Estimates, from a fitted model

# ML-estimated elastic constant C44 [GPa]; ML-estimated highest phonon frequency [cm-1]; ML-estimated bulk modulus [GPa]; ML-estimated Debye characteristic temperature [K]; ML-estimated room-temperature thermal conductivity [W/(m K)]
Ag₀.₀₅Na₀.₉₅Cl, 11.5, 180, 24.9, 300, 3.0
Sb6.23Te0.77Mo3, 70, 270, 112, 282, 3.6
Sm₆InBi₃Te₁₅, 26.1, 160, 45.3, 185, 0.59
Co₃Ge, 48.1, 270, 192, 391, 25
BaAlBrF4, 23.6, 680, 41.8, 288, 1.5
MgSnF6, 43.9, 630, 17.0, 363, 6.3
KNiBr₃, 5.6, 250, 19.5, 159, 1.0
CuRh3, 144, 240, 224, 431, 90
Au₀.₉Pd₀.₁, 44.9, 150, 172, 173, 180
SC, 1.29, 1500, 4.15, 137, 7.1
TbHg₄, 25.1, 130, 64, 139, 18
cubic Ti₀.₂La₀.₈C₀.₉₈ [#225], 42.7, 820, 97, 353, 4.6
vanadium digermanide, 101, 290, 135, 492, 10
Ga₀.₉B₀.₁N, 106, 830, 211, 648, 18
potassium tetrafluoroindate, 16.3, 510, 40.5, 288, 2.8
Al₆PtW₃, 100, 420, 188, 390, 15
Mo₃Sb₆.₅Te₀.₅, 68, 260, 112, 285, 4.0
MgTa₂Zn₃O₉, 73, 810, 163, 435, 2.7
NiGeO3, 94, 740, 203, 607, 10
cubic In₂Ti₂O₇ [#227], 85, 800, 216, 529, 2.2
H₀.₃₃Pt₀.₆₇, 59, 620, 238, 244, 41
Sn₃W₂C₅, 47.6, 850, 157, 348, 27
La₂Au₂S, 29.8, 210, 82, 185, 10
Fe0.43Ni0.57, 118, 290, 173, 422, 90